Approximate values: calculated results with some random noise added.

The association energy (neutral defects, isolated defects minus complex) for a vacant Si site next to a Sc dopant on a Si site (VSi–ScSi) in 4H-silicon carbide (remark: Sc_Si–v_Si(0) can rearrange into a lower defect; the host may rearrange around Sc_Si–v_Si(0); Sc_Si–v_Si can rearrange into a lower defect; v_Si can rearrange into a lower defect), according to approximate HSE06 hybrid DFT, is 0.9 eV.
The approximate r2SCAN meta-GGA value of the upper bound on the 3D migration barrier for interstitial K diffusion in β-gallia (1+ charge state) is 2.34 eV.
The conduction band offset ΔE_c (positive if lower in PdSe2) that approximate r²SCAN+rVV10 with HSE06 band edges assigns to the MoSTe/PdSe2 vdW heterojunction is about 0.44 eV.
Checked the approximate r2SCAN meta-GGA (+2/+1) CTL above the VBM for an interstitial K atom next to a C dopant on an O site (K_i–C_O) in alpha-quartz silicon dioxide (No. 154) (remark: C_O–K_i(+2) may not be converged) and got about 0.8 eV.
In this work, the conduction band offset ΔE_c (positive if lower in WS2) for GeSe on WS2 at the approximate r²SCAN+rVV10 with HSE06 band edges level is about 0.73 eV.
Approximate r2SCAN meta-GGA predicts the association energy ((vanadium_Si–C_i)^{•••} from vanadium_Si^{•} + C_i^{••}, isolated defects minus complex) for the C self-interstitial next to a vanadium dopant on a Si site in 4H-silicon carbide to be about 0.67 eV.
The predicted change in ΔE_v and ΔE_c (Si0.5Ge0.5 − Si) for an interfacial Sn_Ge or Sn_Si defect in the Si0.5Ge0.5/Si(001) heterostructure (areal density 1.69 × 10¹⁴ cm⁻²) (remark: the alloy is an ordered stand-in), using approximate HSE06 hybrid DFT, is 0.02 eV.
This section concerns the Ge/Si(111) heterojunction with Cl incorporated interstitially at the interface (areal density 1.95 × 10¹⁴ cm⁻²) (remark: another sort of site lies lower), whose transfer energy from bulk Si to bulk Ge in approximate r2SCAN meta-GGA is about -0.37 eV.
Property: highest saddle-point energy for solute jumps; system: diffusion of Mo-site Ag via Mo vacancies in bcc molybdenum; approximate r2SCAN meta-GGA value: about 0.7 eV.
The approximate r2SCAN meta-GGA result for the intergranular segregation free energy of indium in hexagonal close-packed cobalt at 600 K is -0.4 eV.
